Within ML-r2SCAN, quasi-harmonic to first order, Be2GeO4 in Pnma is found to have an αV/3 at 300 K (r2SCAN) of 4.6 10⁻⁶/K.
the amorphous SiO₂/HfO₂ interface with 10.9×10¹⁴ cations per cm² (50% Ce, 50% In) added as an oxide layer was studied in ML-DFT-r2SCAN (remark: a learned potential made the glass; this method failed a lab check; the HfO2 is largely crystalline), where its threshold voltage shift ΔVth equals -0.341 V.